Q: What does ML-r²SCAN give for VAl28(411) (space group No. 217)?
A: The γ_surf is 1.04 J/m^2.

Task: estimate the ML-r2SCAN with HSE06 band edges result for the Y_{Lu} defect in Lu3ONS2 (space group No. 12) (remark: further charges may be stable).
Answer: ε(0/+) − E_v 0.15 eV

Q: What does ML-r²SCAN give for a film of Mg3V on a-HfO2 (remark: a learned potential made the glass; this method failed a lab check)?
A: The effective work function is 3.29 eV.

Q: What does ML-r²SCAN give for Ba2IF3 (space group No. 129)?
A: The bulk modulus is 34.8 GPa.

Task: estimate the ML-r²SCAN result for Au6CdIn (space group No. 123).
Answer: ω_p 7.85 eV

Q: What does ML-r2SCAN+rVV10 with HSE06 band edges give for the Cl_{Se} defect in hafnium triselenide (space group No. 11) (defect formation energy minimized over growth conditions) (remark: further charges may be stable)?
A: The formation energy with the Fermi level at midgap is 0.65 eV.

Task: estimate the ML-r2SCAN+rVV10 result for K9Rb3Ac8La4Te18S6 (space group No. 16).
Answer: m_e* 0.69 mₑ

Task: estimate the ML-r2SCAN, quasi-harmonic to first order result for Sc2Cu (space group No. 139).
Answer: direction-averaged linear expansion coefficient α_L(300 K) computed with the r2SCAN functional 11.7 10⁻⁶/K

Q: What does ML-r2SCAN+rVV10 give for glassy barium silicon oxide (Si/(Ba+Si) = 0.44) (remark: a learned potential made the glass)?
A: The ΔE_f is -3.19 eV atom⁻¹.

Q: What does ML-r2SCAN+rVV10 with HSE06 band edges give for P4/nmm LaSF(001) on P63/mmc InGaO3(11-20), fit 2?
A: The valence band offset (LaSF relative to InGaO3) is 1.02 eV.

Task: estimate the ML-DD-RSH-CAM result for the Co_{Sn} defect in La3CuSnSe7 (space group No. 173) (remark: further charges may be stable).
Answer: ε(-/0) − E_v 0.18 eV

Task: estimate the ML model of the study of adsorption in HSE06 (starting from r2SCAN's structures) result for Sc3Ti2Al3(010) (space group No. 72).
Answer: N adsorption energy (HSE06) -3.04 eV

Q: What does ML-r2SCAN+rVV10 give for a stack of two Nb2PdS6 monolayers (remark: this method failed a lab check)?
A: The work of separation W_sep is 0.350 J/m^2.

Task: estimate the ML-r2SCAN with HSE06 band edges result for the Sc_{La} defect in lanthanum fluoroselenide (space group No. 194) (defect formation energy minimized over growth conditions) (remark: further charges may be stable).
Answer: formation energy with the Fermi level at midgap 1.61 eV

Task: estimate the ML-r2SCAN+rVV10 result for glassy SiAlON (26.7 at.% Si, 12.6 at.% Al, 37.7 at.% O and 23.1 at.% N) (remark: a learned potential made the glass).
Answer: Young's modulus 153 GPa

Q: What does ML-r2SCAN with HSE06 band edges give for HfZn2 on 3C-SiC(001) (remark: this method failed a lab check)?
A: The n-type Schottky barrier is 0.39 eV.